# Properties predicted by machine learning for real and hypothetical materials

[ML-r²SCAN] a-HfO2 with a crystalline Mg3RhC4 overlayer (remark: a learned potential made the glass): ideal work of separation with unrelaxed surfaces = 2.5 J m-2
[ML-r2SCAN+rVV10] barium zirconium magnesium oxide glass (Zr/(Ba+Zr+Mg) = 0.27, Mg/(Ba+Zr+Mg) = 0.19) (remark: a learned potential made the glass): energy of formation from the elements = -3.2 eV/atom
[ML-r2SCAN+rVV10 with HSE06 band edges] P63/mmc Ti3SiC2(0001) on F-43m SiC(110) (remark: this method failed a lab check): electron Schottky barrier = 0.5 eV
[ML-r2SCAN+rVV10] hafnium silicon barium oxide glass (Si/(Hf+Si+Ba) = 0.34, Ba/(Hf+Si+Ba) = 0.29) (remark: a learned potential made the glass): Young's modulus = 71 GPa
[ML-HSE06] rhombohedral Rb2Ir3O8 (R-3m): estimated electronic band gap = 0.3 eV
[ML-r²SCAN] Li2ThPt2 (R-3m): bulk modulus B0 = 80 GPa
[ML-r2SCAN+rVV10] SrMg2Sb2(10-11) covered by HoTl(110) (remark: this method failed a lab check): interface separation energy = 0.9 J m-2
[ML-r2SCAN+rVV10] rhombohedral K4AgBiTe (R3m): estimated electronic band gap = 1.0 eV